# Neural-network predictions for real and hypothetical materials (not calculations)

LaSb3S6 (Pc, no. 7), La antisite on the Sb site (La_Sb) by ML-HSE06 (remark: further charges may be stable) -> E(+1/0) - E_VBM 0.2 eV
I4/mcm Mo5Si3(110) on P-3m1 Ge2As2Se5(0001) by ML-r2SCAN+rVV10 with HSE06 band edges (remark: this method failed a lab check) -> electron barrier height 0.2 eV
La2Zn4SnIn3 (P-4m2, no. 115) by ML-r²SCAN -> E_form -0.5 eV per atom
Zn2InPS2 (Pca21), (010) surface by ML-r2SCAN+rVV10 -> specific surface energy 0.6 J/m²